Estimated by a model fitted to DFT

* bixbyite In2O3 (Ia-3), Ga on In's site next to interstitial Li: estimated DFT-HSE06 binding energy for neutral pair from neutral constituents (isolated defects minus complex) 0.21 eV